ML estimates for materials that may not exist:

Calculations on N4 Y2 Zr3 (010) in #12 with ML-RPBE yield an E_ads(C) from RPBE of 0.15 eV.